Surrogate-model predictions

We ran ML-r2SCAN+rVV10 on Cu2HgSiSe4(110)/chromium tribromide (0001) and found that its ideal work of separation (W_sep) is 0.23 J/m^2.
When the cerium(001)/tugarinovite-structured molybdenum dioxide (010) interface is calculated with ML-r2SCAN+rVV10 (remark: this method has passed no lab check, and failed one on pairs that react), the separation work is 3.23 J/m^2.
We ran ML-r2SCAN+rVV10 on TiRu(100)/nickel disilicide (110) and found that its ideal work of separation (W_sep) is 4.28 J/m^2.
When HfW2(100)/strontium titanate (110) is calculated with ML-r2SCAN+rVV10 (remark: this method failed a lab check: work of separation), the ideal work of separation (W_sep) is 2.32 J/m^2.